At the ML-r2SCAN+rVV10 level, amorphous Ag–Ge–Te–Se (15 at.% Ag, 14 at.% Ge, 35 at.% Te and 36 at.% Se) (remark: a learned potential made the glass) shows a modulus of elasticity of 25 GPa. At the ML-r²SCAN level, Al2O3 with a Cr3Zr metal gate (remark: a learned potential made the glass) shows an unrelaxed W_sep of 3.0 J/m2. According to ML-r²SCAN, HfO2 with a largely disordered HfTa metal gate (remark: a learned potential made the glass; this method failed a lab check) has a WF_eff of 3.6 eV. At the ML-HSE06+SOC level, In0.3125Ga0.6875As/GaAs on Ge(110) (remark: this method failed a lab check) shows a band offset CBM(GaAs) − CBM(In0.3125Ga0.6875As) of 0.2 eV. At the ML-r²SCAN level, B2 Cr15 Ga4 Ge3 (P63mc, #186) shows an E_form of 0.0 eV per atom. According to ML-HSE06, the (110) surface of LaTaON2 (Fmmm) (from the bulk band edges) has an IP of 5.2 eV. According to ML-DD-RSH-CAM, nitrogen substituting for tellurium in indium(II) telluride (InTe) (R-3m, #166) (remark: further charges may be stable) has a trap level Et − Ev (0/−) of 0.1 eV. At the ML-r²SCAN level, Cu3 K2 Pa1 S5 (Cmcm, #63) shows a B0 of 40 GPa. At the ML-HSE06+SOC level, the InAs/ZnTe0.8125S0.1875 interface, coherently strained to (001)-oriented InP (remark: this method failed a lab check) shows a band offset CBM(ZnS0.1875Te0.8125) − CBM(InAs) of 1.3 eV. At the ML-r²SCAN level, Cd1 K1 Li1 O2 (C2/m, #12) shows an electron effective mass m* of 0.4 m₀. According to ML-r2SCAN+rVV10, the (010) surface plane of phosphorus(III) chloride (PCl3) (P212121, #19) has an E_surf of 0.1 J/m2. At the ML-r2SCAN+rVV10 level, amorphous SiC (atomic ratio Si:C = 76:24, 2.656 g/cc) (remark: a learned potential made the glass) shows a formation energy per atom of 0.2 eV per atom. According to ML-r2SCAN+rVV10, Sr2CdF6 (I4/mmm) has an E_form of -3.7 eV per atom. According to an ML model of a dielectric-dependent hybrid+SOC, the KNbO3/Pb0.5Ba0.5TiO3 interface, coherently strained to (001)-oriented La0.5Bi0.5Al0.25Sc0.75O3 (remark: this method failed a lab check) has a band offset VBM(KNbO3) − VBM(Ba0.5Pb0.5TiO3) of -0.8 eV. According to an ML model of a dielectric-dependent hybrid+SOC, the Ca0.5Sr0.5SnO3/KNbO3 interface, coherently strained to (001)-oriented SrZr0.75Sn0.25O3 (remark: this method failed a lab check) has a band offset VBM(Sr0.5Ca0.5SnO3) − VBM(KNbO3) of -0.8 eV. According to ML-r²SCAN, Ag5 Pt2 Rh5 Ta12 (Immm, #71) has a predicted energy band gap of 0.0 eV. At the ML-r2SCANh level, Li3 Np1 S8 Si7 (P2/c, #13) shows an E_form of -0.9 eV per atom. According to ML-r²SCAN, Cu3 Ge2 Y1(10-12) surface (P6/mmm, #191) has an E_surf of 1.0 J/m2. According to ML-r2SCAN+rVV10 with HSE06 band edges, the Ti8C5(01-15)/BaCu2Se2(100) contact (remark: this method failed a lab check) has a Schottky barrier height for electrons of 0.6 eV. According to ML-r²SCAN, Al2O3 with a crystalline Nb3Pt metal gate (remark: a learned potential made the glass) has an unrelaxed W_sep of 3.0 J/m2. At the ML-r2SCAN+D3 level, amorphous Ga–Si–Te–O (7 at.% Ga, 13 at.% Si, 35 at.% Te and 45 at.% O) (remark: a learned potential made the glass) shows a predicted electronic gap not counting tail states of 1.8 eV. According to ML-r2SCAN+rVV10 with HSE06 band edges, InSb(100) deposited on ZnSnSb2(100) has a band offset VBM(InSb) − VBM(ZnSnSb2) of -0.2 eV. At the ML-r²SCAN level, a neutral Ni vacancy in TaGeNi2 (Amm2) (Ni-rich) shows a ΔEf of 1.0 eV. According to ML-r²SCAN, C2 Cs1 K1 Pd1(20-1) surface (C2/m, #12) (from the bulk band edges) has an IP of 2.3 eV.